Surrogate-model predictions for known or invented materials

At the ML-DFT-r2SCAN level, Ba2TiO4 (space group P21/c) shows an electron band mass of 1.3 mₑ. According to ML-DFT-r2SCAN, C in Mo at 450 K has a free energy change per solute atom on segregation from the bulk to grain boundaries of -2.3 eV. According to ML-r²SCAN+rVV10, C21H15FN2S (space group P21) has an estimated band gap of 2.7 eV. According to ML-r²SCAN+rVV10 with HSE06 band edges, tetragonal TeO2(101) on top of tetragonal InGaP2(112) [zincblende (110)] has a valence band offset of TeO2 with respect to InGaP2 of -2.0 eV. According to ML-DFT-r2SCAN, RbBiO3 (space group Fd-3m) has a bulk modulus of 96 GPa. According to ML-r²SCAN+rVV10, Si5CuBi2O (space group P4/mmm, no. 123) has an E_f of -0.2 eV per atom. According to ML-r²SCAN+rVV10, a (01-1) slab of AgPH2Se4 (space group P1, no. 1) has an IP of 5.6 eV. According to ML-DD-RSH-CAM, Ti vacancy in Ti3Ni4As4 (space group P-43m) (remark: further charges may be stable) has a (0/-1) CTL above the VBM of 0.4 eV. At the ML-HSE06 + spin-orbit coupling level, In0.1875Ga0.8125Sb/In0.0625Ga0.9375As0.5Sb0.5 on InP(001) (remark: this method failed a lab check) shows a conduction band offset of In0.0625Ga0.9375As0.5Sb0.5 with respect to In0.1875Ga0.8125Sb of -0.3 eV. According to ML-r²SCAN+rVV10, tetragonal HfO2(101) with a tetragonal CuPN2(110) overlayer (remark: this method failed a lab check) has a work of separation W_sep of 1.7 J/m². At the ML-DFT-r2SCAN level, Sr3Ir4In4 (space group I-43m, no. 217) shows a Drude plasma energy ħΩ_p of 2.2 eV. According to ML-DFT-r2SCAN, amorphous Si41Al39Y20 oxide (remark: a learned potential made the glass) has a formation energy E_f of -3.2 eV per atom.